N4Pt2S [Fd-3m]
functional: ML-r²SCAN+rVV10
highest longitudinal phonon frequency at gamma: 1119 cm-1

KLa12Sn2VO24 [R3]
functional: ML-r²SCAN+U
highest longitudinal phonon frequency at gamma: 631 cm-1

Ag2CaBaSb2 [P-3m1]
functional: ML-r2SCAN
highest longitudinal phonon frequency at gamma: 191 cm-1

lanthanum oxide [P2_1/c]
functional: ML-r2SCAN
highest longitudinal phonon frequency at gamma: 558 cm-1

GdV(SiO4)2 [C2]
functional: ML-r²SCAN+U
highest longitudinal phonon frequency at gamma: 1159 cm-1

AgOF [P-1]
functional: ML-r2SCAN
highest longitudinal phonon frequency at gamma: 1329 cm-1

SrAu2SiS4 [I222]
functional: ML-r²SCAN+rVV10
highest longitudinal phonon frequency at gamma: 518 cm-1

Co2FeTaO6 [R3]
functional: ML-r²SCAN+U
highest longitudinal phonon frequency at gamma: 754 cm-1

FeMgH2Cl2 [P1]
functional: ML-r²SCAN+rVV10
highest longitudinal phonon frequency at gamma: 2009 cm-1

Zn2Al5Te4AsS5 [Pmm2]
functional: ML-r²SCAN+rVV10
highest longitudinal phonon frequency at gamma: 489 cm-1

GaCo2Nb2P [I-42d]
functional: ML-r2SCAN
highest longitudinal phonon frequency at gamma: 386 cm-1

Pb3AlS4Cl [Pnma]
functional: ML-r²SCAN+rVV10
highest longitudinal phonon frequency at gamma: 498 cm-1

SnGaCsTe4 [P4/nbm]
functional: ML-r²SCAN+rVV10
highest longitudinal phonon frequency at gamma: 228 cm-1

matlockite-type lead fluorobromide
functional: ML-r2SCAN
highest longitudinal phonon frequency at gamma: 332 cm-1

BiMo3B4O12 [R32]
functional: ML-r²SCAN+U
highest longitudinal phonon frequency at gamma: 1381 cm-1

Ba2Gd3Pu4Zn6InO24 [I4/m]
functional: ML-r²SCAN+U
highest longitudinal phonon frequency at gamma: 667 cm-1

SnCa2S4 [Ama2]
functional: ML-r²SCAN+rVV10
highest longitudinal phonon frequency at gamma: 393 cm-1

RbScMo2O8 [P-1]
functional: ML-r²SCAN+rVV10
highest longitudinal phonon frequency at gamma: 993 cm-1

Rh2BaSiS4 [I222]
functional: ML-r²SCAN+rVV10
highest longitudinal phonon frequency at gamma: 554 cm-1

Li2TlBS3 [Pnma]
functional: ML-r2SCAN
highest longitudinal phonon frequency at gamma: 878 cm-1

CrAl2AsSe2S [Cm]
functional: ML-r²SCAN+rVV10
highest longitudinal phonon frequency at gamma: 453 cm-1

Mn4U3K6Br24Cl2 [P-1]
functional: ML-r²SCAN+U
highest longitudinal phonon frequency at gamma: 239 cm-1

Be3Br4Cl2 [C2]
functional: ML-r²SCAN+U+rVV10
highest longitudinal phonon frequency at gamma: 663 cm-1

Zn2HgCd2Se5 [I-4m2]
functional: ML-r²SCAN+rVV10
highest longitudinal phonon frequency at gamma: 229 cm-1